Surrogate-model predictions

We ran surrogate hybrid DFT (HSE06) on N migration by the interstitial mechanism in ZrO2 (P42/nmc) (tetragonal, charge +1) and found that its migration barrier is 1.57 eV.
When C on O's site next to P on O's site in wurtzite ZnO (P63mc) is calculated with estimated hybrid DFT (HSE06), the binding energy of the complex for (C_O–P_O)⁰ from C_O⁰ + P_O⁰ (energy cost of separating the pair) is 1.37 eV.
We ran surrogate hybrid DFT (HSE06) on the Ba_Ge–P_Ge pair in α-quartz germanium dioxide (P3₁21) (remark: shallow levels aren't counted) and found that its transition level ε(0/+) measured down from the CBM is 3.67 eV.
We ran ML-predicted hybrid DFT (HSE06) on the La_In–N_O pair in cubic indium oxide and found that its binding energy of the complex for (La_In–N_O)²⁺ from La_In⁰ + N_O²⁺ (energy cost of separating the pair) is 0.3 eV.
We ran ML-hybrid DFT (HSE06) on the F_O–Ga_Si pair in zircon-type ZrSiO₄ and found that its binding energy of the complex for neutral defects (energy cost of separating the pair) is 6.03 eV.
When the Bi_Ge–Nᵢ pair in alpha-germanium is calculated with surrogate hybrid DFT (HSE06), the binding energy of the complex for (Bi_Ge–Nᵢ)⁺ from Bi_Ge⁺ + Nᵢ⁰ (energy cost of separating the pair) is 0.35 eV.
We ran surrogate hybrid DFT (HSE06) on the P_O–Y_Hf pair in monoclinic hafnium oxide (remark: shallow levels aren't counted) and found that its transition level ε(0/+) measured from the VBM is 2.64 eV.
When the Lu_Si–Sb_Si pair in beta-silicon nitride is calculated with estimated hybrid DFT (HSE06) (remark: shallow levels aren't counted), the transition level ε(0/+) measured from the VBM is 0.45 eV.
We ran surrogate hybrid DFT (HSE06) on the C_Ga–O_P pair in zinc-blende gallium phosphide (F4̄3m) and found that its binding energy of the complex for (C_Ga–O_P)⁰ from C_Ga⁺ + O_P⁻ (energy cost of separating the pair) is 1.87 eV.
When Pd hopping between interstitial positions in zinc-blende gallium antimonide (q=+1) is calculated with ML-DFT (r2SCAN), the migration barrier is 0.2 eV.
When the C_O–Na_Y pair in C-type yttrium oxide is calculated with ML-estimated hybrid DFT (HSE06), the binding energy of the complex for neutral defects (energy cost of separating the pair) is 6.06 eV.
When Y on Ga's site next to interstitial F in wurtzite GaN (P63mc) is calculated with ML-hybrid DFT (HSE06), the binding energy of the complex for (Y_Ga–Fᵢ)⁺ from Y_Ga⁰ + Fᵢ⁺ (energy cost of separating the pair) is 0.55 eV.